Al0.3Sc7.7Te is described by an ML-estimated bulk modulus K of 62 GPa.
B4N is described by an ML-estimated bulk modulus K of 220 GPa.
Rb0.332Cs0.498Ni1.72S2 is described by an ML-estimated bulk modulus K of 30 GPa.
AgC3 is described by an ML-estimated bulk modulus K of 63 GPa.
LiFeS2 is described by an ML-estimated bulk modulus K of 45 GPa.
NiIr is described by an ML-estimated bulk modulus K of 270 GPa.
Ti2CdS5 is described by an ML-estimated bulk modulus K of 60 GPa.
CGdPt3 is described by an ML-estimated bulk modulus K of 180 GPa.